Surrogate-model predictions

Within ML-estimated r²SCAN+rVV10, bcc Nb(100) on a cubic ErSb(100) substrate is found to have a work of separation per unit area of 2.39 J/m2.
Within ML-estimated r²SCAN+rVV10, orthorhombic SrSn(010) on a tetragonal V$_5$Si$_3$(101) substrate is found to have a work of separation per unit area of 1.94 J/m2.
Within ML-estimated r²SCAN+rVV10, P-6m2 WC(11-20) on Fm-3m PtIn2(111) is found to have a work of separation per unit area of 2.42 J/m2.
Within ML-estimated r²SCAN+rVV10, tetragonal CoPt(100) on a tetragonal Zr$_5$Te$_4$(110) substrate is found to have a work of separation per unit area of 2.52 J/m2.
Within ML-estimated r²SCAN+rVV10, P21/m Nb2Se3(10-1) on a Fm-3m Rb2PtCl6(110) substrate (remark: this method failed a lab check: work of separation) is found to have a work of separation per unit area of 0.48 J/m2.
Within ML-estimated r²SCAN+rVV10, Fm-3m LuN(100) on Cmcm InI(010) is found to have a work of separation per unit area of 0.6 J/m2.
the CoSi(001) (FeSi type)–Ag(001) interface was studied in ML-estimated r²SCAN+rVV10 (remark: this method has passed no lab check, and failed one on pairs that react), where its interface separation energy equals 2.21 J/m2.
P63/mcm Hf5Ge3(10-11) on I4/mcm Ta2Si(101) was studied in ML-estimated r²SCAN+rVV10, where its work of separation per unit area equals 4.2 J/m2.